formula, symmetry, method, result
orthorhombic Lu₂Mo₃O₁₂, -, ML-HSE06 hybrid DFT, electronic permittivity 2.81
VSbO₅, "P2₁/m, monoclinic", "ML-HSE06, on the structure from r²SCAN", electronic permittivity 4.19
Ba₈Bi₁₅SbO₄₈, "P312, trigonal", ML-HSE06 hybrid DFT, electronic permittivity 3.73
ordered Rb₀.₅Li₀.₅O, "P2₁/c, monoclinic", ML-HSE06 hybrid DFT, electronic permittivity 2.49
KNaThSc₂Te₆, "C2/m, monoclinic", ML-r2SCAN meta-GGA, electronic permittivity by r2SCAN 7.05
RaTb₂O₄ (radium terbium oxide), "Cmcm, orthorhombic", ML-r2SCAN meta-GGA, electronic permittivity by r2SCAN 4.07
ZrMnPtAl intermetallic, "F-43m, cubic", ML-HSE06 hybrid DFT, electronic permittivity 21.1
Sr₂BN₂H, "Pnma, orthorhombic", ML-r2SCAN meta-GGA, electronic permittivity 3.79
Ca2PdBr4, Pnma, ML-r2SCAN meta-GGA, electronic permittivity 3.60
K₈SiSeO₄F₁₂, "P-1, triclinic", ML-HSE06 hybrid DFT, electronic permittivity 1.90
Li2Pb2SnS6, Fdd2, ML-r2SCAN meta-GGA, electronic permittivity by r2SCAN 7.98
Na3MoSe3F3, R3, ML-HSE06 hybrid DFT, electronic permittivity 4.26
BaNb2O6, Pnma, ML-r²SCANh, electronic permittivity 4.56
Cr₂GaSi₂AsO₉, "Cm, monoclinic", ML-r²SCANh, electronic permittivity 3.28
LaF₃ (lanthanum fluoride), "Pm-3n, cubic", ML-HSE06 hybrid DFT, electronic permittivity 2.60
K₂CaCuBr₅ (potassium calcium copper bromide), "Cmc2₁, orthorhombic", ML-HSE06 hybrid DFT, electronic permittivity 3.02
CdAl₂SeS₃, "P1, triclinic", ML-r2SCAN meta-GGA, electronic permittivity by r2SCAN 4.87
Zn₂MnSnO₆ (zinc manganese tin oxide), "P1, triclinic", ML-r²SCAN+U and HSE06, electronic permittivity 5.13
Mg3Zn7F20, P2/m, ML-r2SCAN meta-GGA, electronic permittivity 2.25
In₂VF₉ (indium vanadium fluoride), "P-3m1, trigonal", ML-HSE06 hybrid DFT, electronic permittivity 2.13
Pb₂YSbO₆, "Fm-3m, cubic", ML-r2SCAN meta-GGA, electronic permittivity 5.31
Cs₂KTaO₄ (cesium potassium tantalum oxide), "R-3, rhombohedral", ML-PBE0, electronic permittivity 2.57
CsFeTi₂O₆ (cesium iron titanium oxide), "Immm, orthorhombic", ML-HSE06 hybrid DFT, electronic permittivity 3.87
LiBa4Ge2ON5, P-1, ML-HSE06 hybrid DFT, electronic permittivity 4.97
Ca2(PO4)Br, Pbcm, ML-HSE06 hybrid DFT, electronic permittivity 2.96
LiLa₂O₂(AsO₄), "C2, monoclinic", ML-r2SCAN meta-GGA, electronic permittivity by r2SCAN 3.62
MnMo2O8, C2/c, ML-HSE06 hybrid DFT, electronic permittivity 4.49
ordered AlSb₀.₁₂₅As₀.₈₇₅, "F-43m, cubic", ML-r2SCAN meta-GGA, electronic permittivity by r2SCAN 8.5
K3La2Cd4As3Se4, P-3m1, "ML-HSE06, on the structure from r²SCAN+rVV10", electronic permittivity in HSE06 7.05
Sr₆OS₅, "I-42m, tetragonal", ML-HSE06 hybrid DFT, electronic permittivity 4.10
Ba3CaSn4O12, P213, ML-HSE06 hybrid DFT, electronic permittivity 3.84
Ra3AsN, Imma, ML-HSE06 hybrid DFT, electronic permittivity 7.95